Properties predicted by machine learning for real and hypothetical materials (not calculations):

an ML model of the study of adsorption in HSE06+D4 (starting from r²SCAN's structures) predicts that the AuAlB (112) surface [Cmcm, #63] has an adsorption energy E_ads of CO calculated using HSE06 with the D4 dispersion correction of -1.05 eV.

ML-r²SCAN+rVV10 predicts that a-Zn0.58In0.21Hf0.17Sn0.04O1.315 (remark: a learned potential made the glass) has a Young's modulus (Y) of 107 GPa.

ML-r²SCAN+rVV10 with HSE06 band edges predicts that La(111)/Li2CO3(001) has an electron barrier height of 1.90 eV.

ML-r²SCAN+rVV10 gives Zr6RuCl15 [Im-3m] an estimated bandgap energy of 0.04 eV.

ML-r²SCAN with HSE06 band edges gives Pd3Sn on ZnSe(110) (remark: this method failed a lab check) an electron barrier height of 1.06 eV.

ML-HSE06 + SOC gives the Al0.25Ga0.75As0.875Sb0.125/Zn0.375Cd0.625Se interface, strained to Al0.5625Ga0.4375As (110) (remark: this method failed a lab check) a valence band lineup (Al0.25Ga0.75As0.875Sb0.125 measured from Zn0.375Cd0.625Se) of 0.79 eV.

ML-r²SCAN gives TiSc5Ge3 [Pnma, #62] an estimated bandgap energy of 0.00 eV.

ML-r²SCAN gives Lu3SiSe2 [Immm] a G of 57 GPa.